A fitted model's guesses for real and hypothetical materials:

Crystal, Space group, System, Method, Remark, Result
Zr8C2N3 (310) surface, "C2/m, monoclinic", -, an ML model of the study of adsorption in HSE06 (starting from r²SCAN's structures), -, nitrogen adsorption energy calculated with the HSE06 hybrid functional -3.60 eV
NiAl(110) on OsB2(110), -, -, ML-r²SCAN+rVV10, this method failed a lab check, interfacial work of separation 3.46 J/m^2
"amorphous hafnium zirconium strontium oxide (Zr/(Hf+Zr+Sr) = 0.21, Sr/(Hf+Zr+Sr) = 0.15)", -, -, ML-r²SCAN+rVV10, a learned potential made the glass, density (d) 7.79 g/cm³
Li4GaRh3O8, "R-3m, rhombohedral", -, ML-r²SCAN, -, bulk elastic modulus 138 GPa
"AlB2-type YbSi2(11-21) on top of trigonal Ta2C(01-11), coincidence cell 2", -, -, ML-r²SCAN+rVV10, this method failed a lab check, interfacial work of separation 2.81 J/m^2
Ti2Pt2AlAs, I-42d, -, ML-r²SCAN, -, heat of formation -1.01 eV atom⁻¹
α-bismuth niobate (210) surface, -, -, an ML model of the study of adsorption in HSE06+D4 (starting from r²SCAN's structures), -, HSE06-D4 adsorption energy of OH 1.68 eV
Na4Ag2BiP, Amm2, "Ag and Na on each other's sites, charge: 0", ML-r²SCAN, -, energy required to interchange two atoms on nearby lattice sites 0.98 eV
Tl4Si2Te5Se, "C2, monoclinic", -, ML-r²SCAN+rVV10, -, static k value 23.8
ZnxCd1−xSe (x = 0.25)/HgxZn1−xS (x = 0.6875) interface on Al0.875Ga0.125Sb(110), -, -, ML-HSE06+SOC, this method failed a lab check, barrier height for holes going from Zn0.25Cd0.75Se to Hg0.6875Zn0.3125S -0.15 eV
C4H9N7, "P21/m, monoclinic", C vacancy, ML-r²SCAN with HSE06 band edges, further charges may be stable, ε(0/−1) − Ev 4.12 eV
RhSn–4H-SiC(000-1) interface, -, -, ML-r²SCAN, -, interfacial energy γ 1.30 J/m^2